crystal  symmetry  theory  heat of formation [eV per atom]
ordered Ta0.5Nb0.5Se2F  P1  ML-DFT-r2SCAN  -1.6
MgBa8Ru4  C2/m  ML-DFT-r2SCAN  0.1